Machine-learning estimates, not calculations

crystal	theory	remark	work of separation [J/m²]
cubic Laves phase ScNi$_{2}$ (100)/cubic CoSi (100)	ML-predicted r²SCAN+rVV10	-	3.55
tetragonal BaSe$_{3}$ (100)/hexagonal BeO (10$\bar{1}$0)	ML-predicted r²SCAN+rVV10	-	0.5
P63mc Ru7B3(0001) on P-3m1 ZrSe2(0001)	ML-predicted r²SCAN+rVV10	this method failed a lab check: work of separation	1.91
C49 ZrSi$_{2}$ (021)/rhombohedral SrSn$_{2}$As$_{2}$ (0001)	ML-predicted r²SCAN+rVV10	-	0.89
R-3m PtCoO2(0001) on P-3m1 CaZn2As2(10-11)	ML-predicted r²SCAN+rVV10	this method failed a lab check: work of separation	3.06
Al(001) on TaN-ended TaN(0001) (ε-TaN structure)	ML-predicted r²SCAN+rVV10	this method has passed no lab check, and failed one on pairs that react	2.3
P63/mmc NbSe2(0001) on P213 CoSi(100)	ML-predicted r²SCAN+rVV10	-	1.35
TaN (11$\bar{2}$0) [P$\bar{6}$m2]/monoclinic Ca$_{3}$V$_{2}$O$_{8}$ (201)	ML-predicted r²SCAN+rVV10	this method failed a lab check: work of separation	1.98